Estimates, from a fitted model

# ML-estimated band gap [electronvolts]; ML-estimated thermal conductivity [W/(m K)]; ML-estimated Youngs modulus [gigapascals]; ML-estimated highest phonon frequency [wavenumbers]; ML-estimated thermal expansion coefficient α [×10⁻⁶ K⁻¹]
Al₀.₀₂₄In₂.₃₇₆Cd₀.₂Ag₀.₄Te₄, 0.72 0.92 35.8 229 10
CsSrCO3F, 6.4 1.17 55 1468 19
EuHI₀.₈Br₀.₂, 2.2 1.52 43.0 676 23
W₃NbRb₃O₁₃, 3.4 1.15 85 1022 16
Ag₂Hg₃Ge₂S₈, 2.0 0.437 44.2 411 9
AlNaP₃NO₁₁, 5.4 2.22 72 1417 15
Al₄Si₃, 1.0 8.2 111 426 10
Ti3SiO8, 3.3 4.08 198 973 6.6
TeSO6, 3.7 7.3 86 1290 14
LuSbO₄ (C2/c, #15), 4.3 4.54 188 781 7.6
PbSe0.1S0.9, 0.45 1.34 71 94.6 21
CsSr3TbSe5, 2.9 1.55 59 191 16
Co0.96Ni0.04Al2O4, 3.7 8.2 260 771 8
CsSnCl₂.₄₄Br₀.₅₆, 2.5 0.63 25.4 119 27
K2Cd3Br8, 3.9 0.59 18.7 201 31
F-43m InSb0.1P0.9, 1.1 14.6 80 322 4.7